{"compound": "Y9Re12Ru8N6", "space_group": "P312", "method": "ML-r2SCAN", "E_form [eV per atom]": -0.68}
{"compound": "Zn2AlO2N", "space_group": "Cmc2_1", "method": "ML-QSGW", "predicted band gap [eV]": 4.93}
{"compound": "amorphous Se0.38Ga0.35As0.17Sb0.1", "method": "an ML model of a learned potential", "mass density ρm [g cm⁻³]": 4.88}
{"compound": "amorphous Si0.81La0.12Ta0.07Ox", "method": "ML-r2SCAN", "remark": "a learned potential made the glass", "ΔEf [eV per atom]": -3.01}
{"compound": "beta-iron disilicide", "system": "As substituting for Si, in the growth that favours it most", "method": "ML-r2SCAN with HSE06 band edges", "remark": "further charges may be stable", "midgap formation energy [eV]": 1.15}
{"compound": "CaMg2N2(0001) (P-3m1) covered by SiC(100) (F-43m)", "method": "ML-r2SCAN+rVV10", "remark": "this method failed a lab check", "work of separation [J m⁻²]": 2.53}
{"compound": "Be5TeS4", "space_group": "I-4m2", "system": "Te self-interstitial", "method": "ML-HSE06", "remark": "further charges may be stable", "ε(+1/0) − Ev [eV]": 0.74}
{"compound": "V2O5", "space_group": "Pnna", "method": "ML-r2SCAN", "predicted band gap [eV]": 2.16}
{"compound": "Cs4CaIn2As4", "space_group": "Pccm", "method": "ML-r2SCAN", "high-frequency dielectric constant ε∞ (r2SCAN)": 6.35}
{"compound": "Bi0.5La0.5ScO3/BaSn0.5Zr0.5O3 heterojunction (substrate: La0.5Y0.5ScO3(001))", "method": "an ML model of a dielectric-dependent hybrid + SOC", "remark": "this method failed a lab check", "conduction band offset (BaZr0.5Sn0.5O3 relative to La0.5Bi0.5ScO3) [eV]": 1.57}
{"compound": "Mg2GaAl", "space_group": "Pmmm", "method": "ML-r2SCAN", "predicted band gap [eV]": 0.00}
{"compound": "Ga(010)/GaTe monolayer contact", "method": "ML-r2SCAN+rVV10 with HSE06 band edges", "remark": "this method failed a lab check", "Ec − EF at the interface [eV]": 0.66}